Machine-learning estimates (not first-principles results).

formula, theory, remark, formation energy [eV per atom]
amorphous lanthanum silicon bismuth oxynitride (La0.63Si0.33Bi0.04O0.867N0.532), ML-r2SCAN+rVV10, a learned potential made the glass, -2.68
amorphous Si45As34Hf21 oxide, ML-r2SCAN+rVV10, a learned potential made the glass, -2.65
amorphous Si9H (mass density 2.191 g cm⁻³), ML-r2SCAN+rVV10, a learned potential made the glass, 0.26
amorphous Ti71Ta25Lu4 oxide, ML-r2SCAN+rVV10, a learned potential made the glass, -3.25
amorphous Co0.51Si0.23B0.15Cu0.11, ML-r²SCAN, a learned potential made the glass, -0.10
amorphous Nb0.49B0.33P0.18, ML-r²SCAN, a learned potential made the glass, -0.51
amorphous S0.36Ge0.3Al0.27As0.07, ML-r2SCAN+rVV10, a learned potential made the glass, -0.61
amorphous Te0.4Sb0.33S0.22Ge0.05, ML-r2SCAN+rVV10, a learned potential made the glass, -0.08
amorphous Al68La32 oxynitride with 34% N, ML-r2SCAN+rVV10, a learned potential made the glass, -2.69
amorphous Co0.77Ca0.23, ML-r²SCAN, a learned potential made the glass, 0.12
amorphous Si41P36Al23 oxide, ML-r2SCAN+rVV10, a learned potential made the glass, -2.78
amorphous Si0.64P0.2Al0.16O2.02, ML-r2SCAN+rVV10, a learned potential made the glass, -2.85
amorphous S0.58Se0.28Ge0.14, ML-r2SCAN+rVV10, a learned potential made the glass, -0.05
amorphous Zn46Ga31Si18In5 oxide, ML-r2SCAN+rVV10, a learned potential made the glass, -2.04
amorphous Se0.55Si0.38Ge0.07, ML-r2SCAN+rVV10, a learned potential made the glass, -0.27
amorphous Te0.71Zn0.24Sb0.05, ML-r2SCAN+rVV10, a learned potential made the glass, -0.12
amorphous Zr67Bi15Hf13Ta5 oxide, ML-r2SCAN+rVV10, a learned potential made the glass, -3.34
amorphous Al0.46H0.31C0.23 (mass density 1.772 g cm⁻³), ML-r2SCAN+rVV10, a learned potential made the glass, -0.01
amorphous As15Ge11Se74, ML-r2SCAN+rVV10, a learned potential made the glass, -0.05
amorphous P0.6Ta0.4Ox, ML-r2SCAN+rVV10, a learned potential made the glass, -2.57
amorphous lanthanum strontium oxynitride (La0.7Sr0.3O1.176N0.116), ML-r2SCAN+rVV10, a learned potential made the glass, -3.19
amorphous La0.66Ta0.27Si0.07O1.81, ML-r2SCAN+rVV10, a learned potential made the glass, -3.56
amorphous Sc81Nb19 oxide, ML-r2SCAN+rVV10, a learned potential made the glass, -3.60
amorphous Ge0.7Si0.15Zr0.15Ox, ML-r2SCAN+rVV10, a learned potential made the glass, -2.16